Estimated by a model fitted to DFT

ML-r2SCAN+rVV10 gives a film of inverse perovskite Ti₃InN(111) on cubic CaF₂(111) (remark: this method failed a lab check: work of separation) an ideal work of separation (W_sep) of 0.85 J/m2.
ML-r2SCAN+rVV10 gives a film of cubic Ta₃Al₂C(110) on cubic NiAl(110) an ideal work of separation (W_sep) of 3.47 J/m2.
ML-r2SCAN+rVV10 predicts that a film of tetragonal CaHCl(001) on β-TeO₃(011̄2) has an ideal work of separation (W_sep) of 0.57 J/m2.
ML-r2SCAN+rVV10 gives a film of cubic NdSe(100) on orthorhombic BaAg₂(011) an ideal work of separation (W_sep) of 0.71 J/m2.